Zr3TaC4 (R-3m) / ML-r2SCAN, from the Fermi surface / ⟨ω_p⟩: 4.63 eV